# Output of a DFT surrogate for real and hypothetical materials

Compound, Space group, System, Functional, Remark, Result
titanium in copper at 800 K, -, -, ML-r2SCAN meta-GGA, -, free energy of solute segregation to grain boundaries -0.42 eV
Bi2DyO4I, P4/mmm, substitutional tantalum on the dysprosium site, ML-r²SCAN with HSE06 band edges, further charges may be stable; 4f levels left out, E(0/-) - E_VBM 2.64 eV
trigonal La2O2Se (01-11) on top of orthorhombic Ag2SiO3 (010), -, -, ML-r²SCAN+rVV10 with HSE06 band edges, -, VBM of La2O2Se relative to Ag2SiO3 0.76 eV
NiTeSe3, C2/m, (20-1) surface, ML-r2SCAN meta-GGA, -, E_surf 0.11 J/m^2
Os2DySi2, I4/mmm, (111) surface, ML-r2SCAN meta-GGA, -, work function φ 4.38 eV
Au2HfIn, Fm-3m, "Au and Hf on each other's sites, charge: 0", ML-r2SCAN meta-GGA, -, ΔE for site exchange of a nearby atom pair 1.49 eV
CuY2S4, P21/c, "(010) surface, from the bulk band edges", ML-HSE06 hybrid DFT, -, ionisation energy 6.26 eV
Ta2FeAs2F, Pmmm, -, ML-r2SCAN meta-GGA, -, estimated energy band gap 0.00 eV
melt-quenched amorphous Ge14.8Ba14.4Ga10.8O60.1, -, -, ML-r²SCAN+rVV10, a learned potential made the glass, Young's modulus (Y) 54 GPa
amorphous SiO2/HfO2 interface modified by an oxide layer of 75 at.% W and 25 at.% Ti on a cation basis, -, -, ML-r2SCAN meta-GGA, a learned potential made the glass; this method failed a lab check; the HfO2 is largely crystalline, ΔVT -0.191 V
SnZnBa2S5, Cmc21, -, ML-r2SCAN meta-GGA, -, shear elastic modulus 21.2 GPa
Pca21 Bi2MoO6(110) on C2/m Ni3Sn4(001), -, -, ML-r²SCAN+rVV10, this method failed a lab check, ideal work of separation 0.88 J/m^2
Mg4PS2Cl, C2, (001) surface, ML-r²SCAN+rVV10, -, ionisation energy 5.39 eV
cubic YIr2 (110) on an orthorhombic LaRhO3 (100) substrate, -, -, ML-r²SCAN+rVV10, this method failed a lab check, ideal work of separation 3.57 J/m^2
P212121 BaSiO3(001) on Pca21 ZrO2(100), -, -, ML-r²SCAN+rVV10 with HSE06 band edges, -, VBM of BaSiO3 relative to ZrO2 -0.24 eV
Zn8TeSe7, F-43m, substitutional aluminum on the zinc site, ML-HSE06 hybrid DFT, further charges may be stable, E(+/0) - E_VBM 2.12 eV